Learned estimates of DFT results for real and hypothetical materials (not simulated directly)

[ML-r²SCAN with HSE06's shift] amorphous SiO2–Al2O3–B2O3 (75.8 mol% SiO2, 19.3 mol% Al2O3, 5 mol% B2O3) (remark: a learned potential made the glass; this method failed a lab check): estimated optical band gap (Tauc) = 6.73 eV
[ML-r²SCAN+rVV10 with HSE06 band edges] cubic RbF(100) grown on tetragonal AlGaAs2(112) [zincblende (110)], lattice match 3: VBO (RbF − AlGaAs2) = -2.51 eV
[ML-DFT-r2SCAN] LiSeF5 (space group Cc): formation energy = -2.24 eV per atom
[ML-DFT-r2SCAN] Sc2Cu3Te10PSe2S2 (space group P-1): ion-clamped dielectric constant (r²SCAN) = 12.9
[ML-DFT-r2SCAN] RbCuMo2O8 (space group P-3) (remark: without LO-TO splitting): highest phonon wavenumber at q = 0 (without LO–TO splitting) = 963 cm^-1
[ML-r²SCAN+U] BaCo4MgO7 (space group P1): average electron effective mass = 13.0 m₀
[ML-r²SCAN+rVV10] KHClF (010) (space group Ima2): specific surface energy = 0.24 J/m^2
[ML-r²SCAN+rVV10] amorphous Al43Ti23Lu17Hf17 oxide (remark: a learned potential made the glass): density = 5.80 g/cm^3
[ML-DFT-r2SCAN] Ti7Tl2B5O5 (space group P-1): resistivity ρ at 300 K = 61 uOhm cm
[ML-DFT-r2SCAN] amorphous Mg35Te27Se38 (at.%) (remark: a learned potential made the glass): static dielectric constant ε0 = 14.3
[ML-r²SCAN+rVV10] Mg8Co (30-1) (space group C2/m): specific surface energy = 0.85 J/m^2
[ML-r²SCAN+U] Ag3NiF7 (space group C2/m): estimated band gap = 0.05 eV
[ML-DFT-r2SCAN] CoSn2Ge (space group Cmce): plasma frequency = 3.44 eV
[ML-r²SCAN, quasi-harmonic to first order] LuZr2As3 (space group P-3m1): average linear CTE at 300 K (r2SCAN) = 9.4 10⁻⁶/K
[ML-r²SCAN with HSE06 band edges] Zn2GaAlS4 (space group I-4), Si dopant on an Al site, defect formation energy minimized over growth conditions (remark: further charges may be stable): defect formation energy E^f for a mid-gap Fermi level = 0.79 eV
[ML-DFT-r2SCAN] MgB12H12 (magnesium closo-dodecaborate) (space group R3): hole effective mass = 6.9 m₀
[ML-DFT-HSE06] HfW2O8 (space group P213), Zn on Hf's site (remark: further charges may be stable): (0/-) defect level above the top of the valence band = 1.33 eV
[ML-r²SCAN+rVV10] ScZr2N2 (space group R-3m): estimated band gap = 0.00 eV
[ML-DFT-r2SCAN] Sr2BeN2 (space group I4/mmm): modulus of rigidity (G) = 27.4 GPa
[ML-DFT-r2SCAN] Co3Bi/a-Al2O3 (remark: a learned potential made the glass): work of separation W_sep without relaxation = 0.15 J/m^2
[ML-DFT-r2SCAN] β-titanium, single palladium impurity atom: solution energy referenced to the solute's elemental chemical potential = -1.23 eV
[ML-r²SCANh] Zn2I3H3 (space group C2): total (electronic + ionic) dielectric constant = 5.79
[ML-DFT-r2SCAN] FeCrTeO6 (space group P4_2nm), at T = 300 K: phonon thermal conductivity of the isotopically pure crystal = 24.4 W/m-K
[ML-r²SCAN+rVV10 with HSE06 band edges] I4/mmm Ba2ZrO4(110) on Fm-3m SnTe(110): VBO (Ba2ZrO4 − SnTe) = -3.12 eV
[ML-DFT-r2SCAN] Ca3La9Zr4Ta12N32 (space group R-3m): bulk modulus B = 214 GPa
[ML-r²SCAN+rVV10] Bi (bismuth) (space group R-3m), single copper impurity atom: solution energy referenced to the solute's elemental chemical potential = 1.65 eV
[an ML model of a dielectric-dependent hybrid+SOC] NaNbO3/BaHf0.5Sn0.5O3 on PbZr0.5Sn0.5O3(001) (remark: this method failed a lab check): VBO (NaNbO3 − BaHf0.5Sn0.5O3) = 0.73 eV
[ML-r²SCAN+rVV10 with HSE06 band edges] Re(0001)/Ga2O3(11−20) (corundum structure) interface: electron injection barrier = 0.83 eV
[ML-DFT-HSE06] Sr2LaAgHf4O12 (space group Pm): estimated band gap = 4.94 eV
[ML-DFT-r2SCAN] NiW/a-SiO2 (remark: a learned potential made the glass; this method failed a lab check): WF_eff = 4.30 eV
[ML-r²SCAN+rVV10] amorphous BaO–ZrO2 (53 mol% BaO, 47 mol% ZrO2) (remark: a learned potential made the glass): density = 5.28 g/cm^3
[ML-r²SCAN+rVV10 with HSE06 band edges] monoclinic Cu2GeSe3(010) grown on cubic Si(100): VBO (Cu2GeSe3 − Si) = 0.16 eV